Properties predicted by machine learning (not calculations)

* a-Ge43Sb13Se44: ML-r²SCAN+rVV10 (remark: a learned potential made the glass) elastic modulus 31.8 GPa
* a-Co32Mn17B51 (mass density 2.302 g cm⁻³): ML-r²SCAN+rVV10 (remark: a learned potential made the glass) elastic modulus 259 GPa
* a-Zr58Si18As24: ML-r²SCAN+rVV10 (remark: a learned potential made the glass) elastic modulus 123 GPa
* amorphous B27Si9Ge16Te48: ML-r²SCAN+rVV10 (remark: a learned potential made the glass) elastic modulus 33.6 GPa
* amorphous B53Sr28Ga19 oxide: ML-r²SCAN+rVV10 (remark: a learned potential made the glass) elastic modulus 53 GPa
* a-(Ga2O3)0.295(In2O3)0.256(ZnO)0.45: ML-r²SCAN+rVV10 (remark: a learned potential made the glass) elastic modulus 104 GPa
* a-Hf0.88Y0.12O0.833N0.738: ML-r²SCAN+rVV10 (remark: a learned potential made the glass) elastic modulus 157 GPa
* a-Hf0.63Y0.24Ba0.13O1.045N0.47: ML-r²SCAN+rVV10 (remark: a learned potential made the glass) elastic modulus 114 GPa
* amorphous N47B44Co5Zr4: ML-DFT-r2SCAN (remark: a learned potential made the glass; the modulus is about 15% above a fully relaxed glass's) elastic modulus 157 GPa
* a-Si50B37H13 (at.%, mass density 1.946 g cm⁻³): ML-r²SCAN+rVV10 (remark: a learned potential made the glass) elastic modulus 95 GPa
* a-Si29C12H59 (at.%, mass density 2.169 g cm⁻³): ML-r²SCAN+rVV10 (remark: a learned potential made the glass) elastic modulus 94 GPa
* a-(Ta2O5)0.344(Nb2O5)0.256(HfO2)0.4: ML-r²SCAN+rVV10 (remark: a learned potential made the glass) elastic modulus 90 GPa